Estimates, from a fitted model

ML-estimated Debye temperature [kelvin]
CdB2S4 | 336
K0.95Ni1.78Co0.08Se2 | 196
CoSbMo | 330
W3Ga | 407
CoMn2(PO4)2 | 493
Ce2EuZr2Al2Ge6 | 291
CaPdSn | 239
DyGe2Au2 | 209
Li2In2Se5 | 203
Si(MoO4)2 | 407
Eu5Ga4Bi5 | 166
Hf4Fe2O | 271
PdIrO | 304
DyCd2Cu9 [#194] | 282
HoLuMo6Se11 | 266
LuInAu1.8Sn0.2 | 183